orthorhombic Bi2GeO5 in Cmc21, neutral vacant Bi site, Bi-rich regime / ML-r2SCAN meta-GGA / formation energy: 6.31 eV
Hf6PtSb2 in P-62m, neutral Hf vacancy, Hf-rich / ML-r2SCAN meta-GGA / formation energy: 2.50 eV